Estimates for ideal, clean interfaces

compound & method & remark & work of separation per unit area [J/m2] \\
\hline
Ru(0001) [P6$_{3}$/mmc]/Ag$_{2}$BaGeS$_{4}$(110) [I-42m] & surrogate r2SCAN+rVV10 & this method failed a lab check: work of separation & 1.82 \\